Surrogate-model predictions

quartz (SiO$_2$) [P3$_2$21], pair made of a Ga-for-Si substitution and a Be-for-Si substitution ($\mathrm{Ga_{Si}}$–$\mathrm{Be_{Si}}$)
functional: ML-HSE06 hybrid DFT
binding energy of the complex for neutral pair from neutral constituents (energy released on pairing): 1.52 eV